Surrogate-model predictions

1. Ca(001) bonded to OsO2(101): estimated r²SCAN+rVV10 (remark: this method has passed no lab check, and failed one on pairs that react) W_sep 2.95 J/m2
2. La(001) bonded to LiCl(001): estimated r²SCAN+rVV10 (remark: this method failed a lab check: a work of adhesion's change between two substrates) W_sep 0.34 J/m2
3. monoclinic Co2Al9(101) on top of hexagonal Pr(0001): estimated r²SCAN+rVV10 W_sep 2.79 J/m2
4. bcc Na(100) on top of cubic ScAuSn(100): estimated r²SCAN+rVV10 (remark: this method failed a lab check: work of separation) W_sep 1.19 J/m2
5. TaN(10-10) (P-62m) on top of hexagonal InGaO3(0001): estimated r²SCAN+rVV10 (remark: this method failed a lab check: work of separation) W_sep 2.67 J/m2
6. Os(0001) on TiSi2(111) (C49 structure): estimated r²SCAN+rVV10 (remark: this method has passed no lab check, and failed one on pairs that react) W_sep 4.14 J/m2
7. cubic Co2MnSi(110) on top of orthorhombic Sr2Nb2O7(010): estimated r²SCAN+rVV10 (remark: this method failed a lab check: work of separation) W_sep 0.98 J/m2
8. Fd-3m LaRu2(100) on P21/m ZrSe3(001): estimated r²SCAN+rVV10 (remark: this method failed a lab check: work of separation) W_sep 1.79 J/m2
9. L12 Ni3Si(100) on top of tetragonal Zr3GeO8(001): estimated r²SCAN+rVV10 (remark: this method failed a lab check: work of separation) W_sep 1.97 J/m2
10. orthorhombic Ni2Ge(100) on top of scheelite-type CaZnF4(001): estimated r²SCAN+rVV10 (remark: this method failed a lab check: work of separation) W_sep 0.67 J/m2
11. pyrite-type PdSb2(110) on top of tetragonal Nb4O5(100): estimated r²SCAN+rVV10 W_sep 2.57 J/m2
12. Sb(0001) bonded to SnO2-terminated BaSnO3(001): estimated r²SCAN+rVV10 (remark: this method failed a lab check: a work of adhesion's change between two substrates) W_sep 0.61 J/m2
13. CuZn(110) bonded to Na2O(110): estimated r²SCAN+rVV10 (remark: this method failed a lab check: a work of adhesion's change between two substrates) W_sep 1.38 J/m2
14. rock-salt InTe(111) on top of tetragonal NbPd3(112): estimated r²SCAN+rVV10 W_sep 2.13 J/m2
15. tetragonal Hf2Si(001) on top of monoclinic Ag2SiS3(001): estimated r²SCAN+rVV10 (remark: this method failed a lab check: work of separation) W_sep 2.69 J/m2
16. tetragonal Ti5Si4(001) on top of hexagonal Ti(10-10): estimated r²SCAN+rVV10 W_sep 4.5 J/m2
17. cubic CaTe(100) on top of tetragonal MgF2(110): estimated r²SCAN+rVV10 W_sep 0.56 J/m2
18. tetragonal Ti5Te4(110) on top of rhombohedral KErS2(10-14): estimated r²SCAN+rVV10 (remark: this method failed a lab check: work of separation) W_sep 0.49 J/m2
19. hexagonal Hf(10-11) on top of hexagonal C(0001): estimated r²SCAN+rVV10 W_sep 1.2 J/m2
20. P63/mmc La(0001) on P21/c MoO2(10-1): estimated r²SCAN+rVV10 W_sep 3.15 J/m2
21. hexagonal GaN(11-20) on top of cubic LiBr(100): estimated r²SCAN+rVV10 W_sep 1.23 J/m2
22. orthorhombic Cr3C2(001) on top of orthorhombic ZrGe2(010): estimated r²SCAN+rVV10 W_sep 4.27 J/m2
23. bcc Ta(110) on top of zinc-blende BeTe(111)B: estimated r²SCAN+rVV10 (remark: this method failed a lab check: work of separation) W_sep 1.73 J/m2
24. F-43m BeS(110) on Pnma GeS(001): estimated r²SCAN+rVV10 W_sep 0.28 J/m2